Estimates from a network trained on simulations for materials that may not exist:

We ran ML-r²SCAN+rVV10 on rhombohedral Ga7Te10 (R32, no. 155) and found that its static dielectric constant ε0 is 12.3.
We ran ML-r²SCAN and HSE06 on monoclinic Gd5O10Se2Br3 (C2/m, no. 12) and found that its static dielectric constant ε0 is 17.3.
We ran ML-r²SCAN+U and HSE06 on monoclinic Cr2SbO4Br (P21/c, no. 14) and found that its static dielectric constant ε0 is 11.5.
We ran ML-r²SCAN and r²SCAN+rVV10 on BaAu2GeSe4 (I222) and found that its static dielectric constant ε0 is 13.0.
When Na2ZrSi3O9 (P63/m) is calculated with ML-r2SCAN meta-GGA, the static dielectric constant ε0 is 8.0.
When tetragonal Mg5Na5As2P3O20 (P4mm, no. 99) is calculated with ML-r2SCAN meta-GGA, the static dielectric constant ε0 is 8.4.
We ran ML-PBEsol+U on Rb2CdZr3O2Br12 (Imm2) and found that its static dielectric constant ε0 is 9.9.
When Na3LiI2Br2 (P3m1) is calculated with ML-r²SCAN and r²SCAN+rVV10, the static dielectric constant ε0 is 5.79.
When AlSb4Rh3Se4 (P213) is calculated with ML-r2SCAN meta-GGA, the static dielectric constant ε0 is 25.6.
When monoclinic V3Ba2O8 (C2/c, no. 15) is calculated with ML-r²SCAN+U and HSE06, the static dielectric constant ε0 is 14.5.
When SbAgO3 (P-1) is calculated with ML-r²SCAN+U and PBEsol+U, the static dielectric constant ε0 is 12.1.
When orthorhombic V2SrO5 (Pmmn, no. 59) is calculated with ML-r²SCAN+U, with HSE06's ε∞, the static dielectric constant ε0 is 8.7.